Note: every value here is a machine-learned estimate of the named method's result; none was calculated or measured. Some random noise has been added.

The surrogate DFT-HSE06 prediction for the binding energy (positive if they attract) (between neutral defects) of a Pd interstitial defect neighboring a vanadium interstitial defect in Ge is about 1.3 eV.
Method: surrogate DFT-HSE06; property: association energy (energy released on pairing, with all species neutral); structure: the 1NN complex of an empty S lattice site with sodium on the Mo sublattice in monolayer molybdenum disulfide; value: 3.0 eV.
Note on arsenic substituting for Si located at the SiGe(110)/tungsten disilicide boundary (remark: an idealized interface): dopant segregation energy with surrogate DFT-r2SCAN is -0.80 eV.
Result for copper(111) deposited over silicon at 5.4 atoms per nm² on yttrium fluoride (010) (β-YF3 structure) (remark: not checked against measurements), surrogate DFT-r2SCAN level, relaxed separation work (lower of the values for leaving the impurity on the film or on the substrate): 0.25 J/m2.
Evaluating the relaxed film-substrate work of separation for palladium silicide (11-21) (Fe2P structure) coated with osmium(0001), with boron at an areal density of 9.4 nm^-2 at the boundary (remark: this method has passed no lab check, and failed one on pairs that react) with surrogate r²SCAN+rVV10 gives 4.46 J/m2.
The surrogate DFT-r2SCAN value of the relaxed separation energy per unit area for TiAl-ended Ti3AlN(001) (antiperovskite structure) covered first with 7.4 atoms/nm² of chromium and then with tantalum(110) (remark: not checked against measurements) is 4.1 J/m2.
Checked the surrogate DFT-r2SCAN segregation energy (negative when the best interface site is more stable than a site inside the semiconductor) for an interface between IrGe and silicon(111) containing a single copper interstitial (remark: an idealized interface) and got about -1.6 eV.
Surrogate DFT-HSE06 | the C interstitial next to a W dopant on an Al site in wurtzite AlN | binding energy (positive if they attract) (between neutral defects) | 1.9 eV
The bulk-to-interface segregation energy for indium occupying one Si site at the C49-TiSi2/SiGe(100) interface (remark: an idealized interface), according to surrogate DFT-r2SCAN, is -0.72 eV.
Note that the surrogate DFT-r2SCAN minimum segregation energy (interface minus semiconductor interior, at the most favourable site) for the ScIr/silicon(110) heterointerface hosting arsenic on a host lattice site (remark: an idealized interface) is -0.96 eV.
